Estimated by a model fitted to DFT

With estimated HSE06, we obtain for a nearest-neighbor pair of a Hf vacancy and In substituting for Hf in monoclinic HfO2 (remark: shallow levels aren't counted) an energy of the -1/-3 transition above the valence band top of 2.12 eV.
With ML-predicted HSE06, we obtain for Al on the Zr site next to S at an O site in monoclinic ZrO2 a binding energy for Al_Zr(-1) + S_O(+6) → Al_Zr–S_O(+5) of 3.43 eV.
With ML-predicted HSE06, we obtain for Ag on the C sublattice immediately neighbouring the P-on-C substitution in 4H-SiC (remark: shallow levels aren't counted) a -1/-2 thermodynamic level (from VBM) of 2.34 eV.